A fitted model's guesses for possibly hypothetical materials (not first-principles results):

With ML-r2SCAN, we obtain for Ca4SbPO [I4mm] a DOS effective mass m*$_{DOS}$ (holes) of 1.16 m_e.
Calculations on ErFCl2 [P63/mmc] with ML-r2SCAN+rVV10 yield a DOS effective mass m*$_{DOS}$ (holes) of 3.19 m_e.
With ML-r2SCAN+rVV10, we obtain for Cu$_{4}$Cs$_{6}$At$_{5}$Cl$_{5}$ [Pnma] a DOS effective mass m*$_{DOS}$ (holes) of 8.8 m_e.
With ML-r2SCAN+rVV10, we obtain for PdCs$_{2}$BrCl$_{3}$ [Amm2] a DOS effective mass m*$_{DOS}$ (holes) of 8.8 m_e.
Calculations on TmRbSiS$_{4}$ [P2$_{1}$2$_{1}$2$_{1}$] with ML-r2SCAN+rVV10 yield a DOS effective mass m*$_{DOS}$ (holes) of 4.2 m_e.
Calculations on Si$_{2}$H$_{6}$C$_{9}$IN$_{6}$ [Cc] with ML-r2SCAN+rVV10 yield a DOS effective mass m*$_{DOS}$ (holes) of 8.4 m_e.
With ML-r2SCAN, we obtain for PdSiF$_{6}$ [P$\bar{1}$] a DOS effective mass m*$_{DOS}$ (holes) of 16.8 m_e.
Calculations on C$_{13}$H$_{11}$CuIrO$_{4}$ [Cc] with ML-r2SCAN+rVV10 yield a DOS effective mass m*$_{DOS}$ (holes) of 11.0 m_e.
With ML-r2SCAN, we obtain for Sb$_{4}$O$_{5}$Cl$_{2}$ [P2$_{1}$/c] a DOS effective mass m*$_{DOS}$ (holes) of 2.85 m_e.
Calculations on CaBaF$_{4}$ [R$\bar{3}$m] with ML-r2SCAN yield a DOS effective mass m*$_{DOS}$ (holes) of 10.1 m_e.
With ML-r2SCAN, we obtain for AgSiCl$_{5}$ [C2/c] a DOS effective mass m*$_{DOS}$ (holes) of 7.0 m_e.
With ML-r2SCAN+rVV10, we obtain for LiSb [P2$_{1}$2$_{1}$2$_{1}$] a DOS effective mass m*$_{DOS}$ (holes) of 1.02 m_e.
Calculations on C$_{7}$H$_{12}$FSe$_{6}$Lu [P$\bar{1}$] with ML-r2SCAN+rVV10 yield a DOS effective mass m*$_{DOS}$ (holes) of 5.0 m_e.
Calculations on CaMn$_{3}$O$_{13}$V$_{3}$ [P2$_{1}$/m] with ML-r2SCAN+U yield a DOS effective mass m*$_{DOS}$ (holes) of 4.5 m_e.
With ML-r2SCAN+U, we obtain for HgWO$_{4}$ (mercury(II) tungstate) [C2/c] a DOS effective mass m*$_{DOS}$ (holes) of 2.60 m_e.
Calculations on SrTl$_{2}$Cl$_{2}$F$_{2}$ [I4/mmm] with ML-r2SCAN+rVV10 yield a DOS effective mass m*$_{DOS}$ (holes) of 3.56 m_e.
Calculations on Ac$_{2}$Cd$_{2}$P$_{11}$Rh$_{3}$O$_{29}$ [P$\bar{1}$] with ML-r2SCAN yield a DOS effective mass m*$_{DOS}$ (holes) of 7.3 m_e.
Calculations on Nb$_{2}$SrF$_{12}$ [C2] with ML-r2SCAN+rVV10 yield a DOS effective mass m*$_{DOS}$ (holes) of 23.1 m_e.
Calculations on B$_{2}$H$_{8}$BrN [C2/c] with ML-r2SCAN+rVV10 yield a DOS effective mass m*$_{DOS}$ (holes) of 7.1 m_e.
Calculations on PbLiCs$_{2}$I$_{6}$ [C2/m] with ML-r2SCAN+U+rVV10 yield a DOS effective mass m*$_{DOS}$ (holes) of 2.73 m_e.
With ML-r2SCAN, we obtain for ScRhPb [F-43m] a DOS effective mass m*$_{DOS}$ (holes) of 2.87 m_e.
With ML-r2SCAN+rVV10, we obtain for Zr$_{8}$Na$_{2}$Te$_{7}$H$_{7}$I$_{13}$ [R$\bar{3}$] a DOS effective mass m*$_{DOS}$ (holes) of 3.40 m_e.
Calculations on Au$_{3}$Rb$_{2}$YSb$_{2}$ [R$\bar{3}$m] with ML-r2SCAN+rVV10 yield a DOS effective mass m*$_{DOS}$ (holes) of 1.59 m_e.
With ML-r2SCAN, we obtain for EuK$_{3}$As$_{2}$O$_{8}$ [P2$_{1}$/m] a DOS effective mass m*$_{DOS}$ (holes) of 8.4 m_e.